Machine-learning estimates, not calculations

At the ML-r2SCAN+rVV10 level, I4/mmm Mn2Au(001) on Pm-3m LaZn(100) shows an interfacial work of separation of 2.7 J/m^2. According to ML-r2SCAN+rVV10, Pd4Se(100) [P-42_1c] grown on Cu3Al(100) [Pmmn] has an interfacial work of separation of 3.6 J/m^2. At the ML-r2SCAN+rVV10 level, V8N(110) [P4_2/mnm] grown on UO3(100) [Pm-3m] (remark: this method failed a lab check: work of separation) shows an interfacial work of separation of 3.7 J/m^2. At the ML-r2SCAN+rVV10 level, BiTaO4(010) [Pnna] grown on KAgO(101) [I4/mmm] shows an interfacial work of separation of 0.8 J/m^2. According to ML-r2SCAN+rVV10, ScTe(10-11) [P6_3/mmc] grown on ZrTe(10-10) [P-6m2] has an interfacial work of separation of 0.7 J/m^2. According to ML-r2SCAN+rVV10, Sc(0001) on Ga2O3(010) (β-gallia structure) (remark: this method failed a lab check: a work of adhesion's change between two substrates) has an interfacial work of separation of 4.2 J/m^2. At the ML-r2SCAN+rVV10 level, Hf2S(0001) [P6_3/mmc] grown on Ni2B(101) [I4/mcm] shows an interfacial work of separation of 4.9 J/m^2. At the ML-r2SCAN+rVV10 level, YCu5(0001) [P6/mmm] grown on TiGe2(001) [Fddd] shows an interfacial work of separation of 3.2 J/m^2. At the ML-r2SCAN+rVV10 level, Fe(110) on Ru-ended RuSi(111) (caesium chloride structure) (remark: this method has passed no lab check, and failed one on pairs that react) shows an interfacial work of separation of 3.8 J/m^2. According to ML-r2SCAN+rVV10, TiO(20-1) [C2/m] grown on YP(100) [Fm-3m] has an interfacial work of separation of 1.4 J/m^2. At the ML-r2SCAN+rVV10 level, Bi(0001) [R-3m] grown on MgBr2(0001) [P-3m1] (remark: this method failed a lab check: work of separation) shows an interfacial work of separation of 0.2 J/m^2. According to ML-r2SCAN+rVV10, AlPO4(0001) [P3_121] grown on AgCoO2(0001) [P6_3/mmc] has an interfacial work of separation of 1.2 J/m^2.